Properties predicted by machine learning for possibly hypothetical materials (not simulated directly):

When rhombohedral HgGa2Tl2O5 (space group R-3c, rhombohedral) is calculated with ML-r2SCAN, the electron polaron coupling constant α is 2.25.
When rhombohedral AlNa2KF6 (space group R3, rhombohedral) is calculated with ML-r2SCAN, the electron polaron coupling constant α is 4.8.
We ran ML-r2SCAN+rVV10 and r2SCAN on tetragonal AgYS2 (space group P-421m, tetragonal) and found that its electron polaron coupling constant α is 1.10.
When Zr3GeO8 (space group P1) is calculated with ML-r2SCAN, the electron polaron coupling constant α is 3.8.